Estimated by a model fitted to DFT

Q: What does surrogate r2SCAN+rVV10 give for Nb3B4 (001) [Immm] deposited on Ta5B6 (010) [Cmmm]?
A: The work of separation W_sep is 6.3 J/m².

Task: estimate the surrogate r2SCAN+rVV10 result for Hf5Ge3 (10-10) [P6_3/mcm] deposited on BeS (110) [F-43m] (remark: this method failed a lab check: work of separation).
Answer: work of separation W_sep 1.6 J/m²

Q: What does surrogate r2SCAN+rVV10 give for HfSi (110) [Pnma] deposited on RbErO2 (10-14) [R-3m] (remark: this method failed a lab check: work of separation)?
A: The work of separation W_sep is 1.2 J/m².

Task: estimate the surrogate r2SCAN+rVV10 result for I-4 Ni3P(110) on Pm-3m TmAu(110).
Answer: work of separation W_sep 2.9 J/m²

Task: estimate the surrogate r2SCAN+rVV10 result for TiNiSn (110) [F-43m] deposited on LiF (100) [Fm-3m].
Answer: work of separation W_sep 0.5 J/m²

Q: What does surrogate r2SCAN+rVV10 give for Cu3Al (021) [Pmmn] deposited on Pt2Ge3 (100) [Pnma]?
A: The work of separation W_sep is 2.7 J/m².

Q: What does surrogate r2SCAN+rVV10 give for Pm-3m BaZrO3(100) on F-43m ZnSe(110)?
A: The work of separation W_sep is 0.6 J/m².

Task: estimate the surrogate r2SCAN+rVV10 result for LiPb (11-20) [R-3m] deposited on TlInTe2 (110) [I4/mcm] (remark: this method failed a lab check: work of separation).
Answer: work of separation W_sep 0.7 J/m²

Task: estimate the surrogate r2SCAN+rVV10 result for Mg (10-11) [P6_3/mmc] deposited on LaPb3 (100) [Pm-3m].
Answer: work of separation W_sep 1.2 J/m²

Task: estimate the surrogate r2SCAN+rVV10 result for Cmcm ScGe(001) on Fd-3m Mg2GeO4(111) (remark: this method failed a lab check: work of separation).
Answer: work of separation W_sep 2.2 J/m²

Task: estimate the surrogate r2SCAN+rVV10 result for VB2 (10-11) [P6/mmm] deposited on MoTe2 (0001) [P6_3/mmc] (remark: this method failed a lab check: work of separation).
Answer: work of separation W_sep 0.5 J/m²

Q: What does surrogate r2SCAN+rVV10 give for P63/mmc AuSn(10-10) on Fm-3m Ni(111)?
A: The work of separation W_sep is 2.5 J/m².

Task: estimate the surrogate r2SCAN+rVV10 result for a Cr (110)/Ti-terminated Ti2SC (0001) (211 MAX structure) stack (remark: this method has passed no lab check, and failed one on pairs that react).
Answer: work of separation W_sep 4.2 J/m²

Q: What does surrogate r2SCAN+rVV10 give for a Be (0001)/TiSi (110) (FeB structure) stack (remark: this method has passed no lab check, and failed one on pairs that react)?
A: The work of separation W_sep is 2.5 J/m².

Task: estimate the surrogate r2SCAN+rVV10 result for P63/m Ba4Ta2O9(0001) on Pnnm RuP2(010).
Answer: work of separation W_sep 0.5 J/m²

Q: What does surrogate r2SCAN+rVV10 give for Fe (111) [Im-3m] deposited on Th (100) [Fm-3m]?
A: The work of separation W_sep is 4.1 J/m².